Ta3AlCu2Pt12 [F-43m]; ML-r²SCAN; daylight through a 10 nm film: 14.8 %
TiNb$_4$SnIrN$_6$ [P$\bar{6}$m2]; ML-r²SCAN; daylight through a 10 nm film: 25.9 %
Ir3PdSn4 [P2/m]; ML-r²SCAN; daylight through a 10 nm film: 32.9 %
Ba2Mg6Pt3 [P-62m]; ML-r²SCAN; daylight through a 10 nm film: 35.4 %
MgIn$_{15}$Sn$_4$ [P4/mmm]; ML-r²SCAN; daylight through a 10 nm film: 13.1 %
Sc$_6$Ag$_2$Al [Immm]; ML-r²SCAN; daylight through a 10 nm film: 34.0 %
YScTe2 [Pmma]; ML-r2SCAN+rVV10; daylight through a 10 nm film: 67.2 %
Ba$_2$Cr$_{11}$SiRh$_4$C$_2$ [P$\bar{3}$m1]; ML-r²SCAN; daylight through a 10 nm film: 21.9 %
NbRu$_4$Si$_{10}$ [I4/mmm]; ML-r²SCAN; daylight through a 10 nm film: 30.2 %
La$_2$Cu$_2$In [P4/mbm]; ML-r²SCAN; daylight through a 10 nm film: 29.1 %
BaMg$_6$Ga$_6$ [Immm]; ML-r²SCAN; daylight through a 10 nm film: 15.7 %
Au$_5$W [Cmmm]; ML-r²SCAN; daylight through a 10 nm film: 25.5 %
Bi$_2$AlS$_3$ [P$\bar{3}$m1]; ML-r2SCAN+rVV10; daylight through a 10 nm film: 44.2 %
TaAl16Co7 [Cmcm]; ML-r²SCAN; daylight through a 10 nm film: 26.6 %
ZnTi$_3$Sb$_2$As$_2$ [P3m1]; ML-r²SCAN; daylight through a 10 nm film: 24.0 %
ZrPtSb$_2$ [Cmcm]; ML-r²SCAN; daylight through a 10 nm film: 19.6 %
La3Ta2P2C4 [I4/mmm]; ML-r²SCAN; daylight through a 10 nm film: 31.8 %
Ta5Rh6Fe [Immm]; ML-r²SCAN; daylight through a 10 nm film: 14.9 %
La$_3$Pt$_2$N [Cmmm]; ML-r²SCAN; daylight through a 10 nm film: 33.7 %
Sr6Ca3Y3Si16Ge8 [Immm]; ML-r²SCAN; daylight through a 10 nm film: 31.8 %
CuInSb$_2$ [P2/m]; ML-r2SCAN+rVV10; daylight through a 10 nm film: 16.8 %
Sc$_4$GeN$_2$Sb [P$\bar{6}$m2]; ML-r²SCAN; daylight through a 10 nm film: 35.1 %
TaCoIrCu [F$\bar{4}$3m]; ML-r²SCAN; daylight through a 10 nm film: 21.7 %
Ta2PdN2 [P4/mbm]; ML-r²SCAN; daylight through a 10 nm film: 32.3 %
IrBiSbAs [P6$_3$mc]; ML-r²SCAN; daylight through a 10 nm film: 21.0 %
Zr4NiCo [I422]; ML-r²SCAN; daylight through a 10 nm film: 20.0 %
Sr$_2$Zn [I4/mmm]; ML-r²SCAN; daylight through a 10 nm film: 55.0 %
Sc$_3$Y$_3$Ni$_4$ [Amm2]; ML-r²SCAN; daylight through a 10 nm film: 24.8 %
Nb$_3$Zn$_3$N [Fd$\bar{3}$m]; ML-r²SCAN; daylight through a 10 nm film: 22.6 %
Sc2Zn15Ge2 [R-3m]; ML-r²SCAN; daylight through a 10 nm film: 11.8 %
Ba$_3$LaS$_4$ [Cmmm]; ML-r2SCAN+rVV10; daylight through a 10 nm film: 96 %
TiRh$_2$Ga$_2$ [P$\bar{3}$m1]; ML-r²SCAN; daylight through a 10 nm film: 22.1 %